Q: What does ML-HSE06 give for the Ca1 Ir1 La1 S1 Se2(001) surface (Cmcm) (from the bulk band edges)?
A: The E$_{vac}$ − E$_{VBM}$ is 4.87 eV.

Q: What does ML-HSE06 give for the (01-1) surface of LaBi3Ge3Se3S9 (P1) (from the bulk band edges)?
A: The E$_{vac}$ − E$_{VBM}$ is 6.53 eV.

Q: What does ML-r2SCAN give for the Ba1 Ca1 Cu2 O6 Sr2(10-1) surface (C2/m) (from the bulk band edges)?
A: The E$_{vac}$ − E$_{VBM}$ is 3.56 eV.

Task: estimate the ML-HSE06 result for the In1 O3 Te1(0001) surface (P-31m) (from the bulk band edges).
Answer: E$_{vac}$ − E$_{VBM}$ 5.39 eV

Task: estimate the ML-HSE06 result for the Cl6 Ho1 K3(10-1) surface (P2$_{1}$/c) (from the bulk band edges) (remark: 4f levels left out).
Answer: E$_{vac}$ − E$_{VBM}$ 8.04 eV

Task: estimate the ML-HSE06 result for the In1 Na1 P1(001) surface (C2/m) (from the bulk band edges).
Answer: E$_{vac}$ − E$_{VBM}$ 3.08 eV

Task: estimate the ML-r2SCAN result for the Fe2 La1 O5 Ra1(100) surface (Pbam) (from the bulk band edges).
Answer: E$_{vac}$ − E$_{VBM}$ 3.23 eV

Q: What does ML-r2SCAN+rVV10 give for the Ag1 Cl3 Cs2(100) surface (Pnma) (from the bulk band edges)?
A: The E$_{vac}$ − E$_{VBM}$ is 5.13 eV.